Approximate values from a learned model for materials that may not exist

Calculations on Ge1 Na1 O3 Rb1 [Pca2₁] with ML-r2SCAN meta-GGA yield a formation energy of -1.9 eV per atom.
Calculations on Al2 In1 Mg2 Si3 [Pm] with ML-r2SCAN meta-GGA yield a plasma frequency of 4.8 eV.
Calculations on F4 O2 Zn2 [C2/m] with ML-r²SCAN+rVV10 (remark: without LO-TO splitting) yield a highest zone-center phonon of 1622 cm⁻¹.
Calculations on the Nb₂NiSe₆ homobilayer with ML-r²SCAN+rVV10 (remark: this method failed a lab check) yield a work of separation of 0.35 J/m².
Calculations on silicon(001) with a ScIn₃ overlayer, with interfacial O with ML-r²SCAN with HSE06 band edges (remark: this method failed a lab check) yield an electron barrier of 0.1 eV.
Calculations on largely disordered PbRh/a-SiO₂ with ML-r2SCAN meta-GGA (remark: a learned potential made the glass) yield a unrelaxed work of separation of 0.1 J/m².
With ML-r²SCAN+rVV10, we obtain for monolayer SnO on Pt(110) a unrelaxed work of separation of 3.0 J/m².
Calculations on Mg2La on SiGe(001) with ML-r2SCAN meta-GGA yield an interface energy of -0.7 J/m².
Calculations on gallium nitride (10−10) with a CuAu(101) overlayer with ML-r²SCAN+rVV10 with HSE06 band edges yield an electron barrier of 1.6 eV.
With ML-HSE06 hybrid DFT, we obtain for the (10-1) surface plane of thorium diselenide (ThSe₂) [P2₁/c] (from the bulk band edges) an ionization energy of 5.5 eV.
Calculations on the (102) surface plane of Cu1 Sc1 Se2 [Pnma] (from the bulk band edges) with ML-r²SCAN+rVV10 yield an ionization energy of 5.2 eV.
With ML-HSE06 + spin-orbit coupling, we obtain for the MgSTe (Te content 81.25%)–CdSeTe (Te content 43.75%) heterointerface on a (001) CdTe substrate (remark: this method failed a lab check) an electron barrier from the first layer into the second of -1.3 eV.